Estimated by a model fitted to DFT

monoclinic HfO2, nearest-neighbour pair of Ta at a site normally held by Hf and the Nb_Hf substitutional defect by ML-predicted HSE06 → equilibrium binding energy at the host's own trapped hole's level -0.15 eV
cubic Sc2O3 (Ia-3), extra Cr atom between lattice sites next to the Ag_Sc substitutional defect by estimated HSE06 → binding energy of the 0 complex 1.92 eV
3C-SiC, B_C-Ga_C pair by ML-HSE06 → defect-pair binding energy for B_C(-1) + Ga_C(0) → B_C–Ga_C(-1) 0.5 eV
CaF2 (Fm-3m), interstitial F next to interstitial vanadium (V, which isn't a vacancy) by ML-predicted HSE06 hybrid DFT → binding energy (positive if they attract) (F_i(-1) + vanadium_i(+1) → F_i–vanadium_i(0)) 0.77 eV
zinc-blende CdTe, P_int(-1) by ML-estimated HSE06 → migration barrier 0.77 eV
monoclinic ZrO2 (P21/c), Cd on Zr's site next to interstitial H by estimated HSE06 → binding energy associated with Cd_Zr(+1) + H_i(+1) → Cd_Zr–H_i(+2) 0.21 eV
ZB GaAs, Hf_Ga substitution next to a K atom at an interstitial site by surrogate HSE06 → binding energy (positive if they attract) (Hf_Ga(+1) + K_i(+1) → Hf_Ga–K_i(+2)) -0.2 eV
zinc-blende BAs, La-on-B substitution with one Cl atom in an interstitial position as its nearest neighbour by ML-HSE06 (remark: shallow levels aren't counted) → charge transition level (+1/0) below the conduction band minimum 0.84 eV
diamond cubic Si (Fd-3m), interstitial Mn next to interstitial Ni by ML-HSE06 → charge-conserving binding energy for Mn_i(+1) + Ni_i(0) → Mn_i–Ni_i(+1) 0.32 eV
β-Ga2O3 (C2/m), extra, interstitial Cr atom beside Si on the Ga site by ML-predicted HSE06 → neutral-state association energy 0.04 eV
zinc-blende InP, Cl on the P sublattice and P at a site normally held by In on neighbouring sites by surrogate HSE06 → binding energy (attraction positive) for Cl_P(+1) + P_In(0) → Cl_P–P_In(+1) 1.49 eV
germanium, nearest-neighbor pair of an iron interstitial and boron on the germanium site by ML-HSE06 → binding energy (positive if they attract) (B_Ge(-1) + Fe_i(+1) → B_Ge–Fe_i(0)) 0.47 eV
HfSiO4 (I41/amd), vacancy of O next to a vacancy of Si by ML-predicted HSE06 → binding energy when E_F lies at the conduction band's bottom -1.68 eV
Hf0.5Zr0.5O2 in hafnia's polar orthorhombic form, with Hf and Zr in alternate (001) planes, Ga_O-Fe_i complex by ML-estimated HSE06 → reaction energy gain for Ga_O(+5) + Fe_i(+2) → Ga_O–Fe_i(+7) -0.78 eV
rutile SnO2 (P42/mnm), Cd on Sn's site next to interstitial Li by ML-estimated HSE06 (remark: shallow levels aren't counted) → +1/0 level relative to the VBM 0.48 eV
quartz-type GeO2, Ca occupying one Ge site as a nearest neighbour of the Cr_i defect by ML-predicted HSE06 → binding energy (Fermi level at the conduction band's bottom) 1.17 eV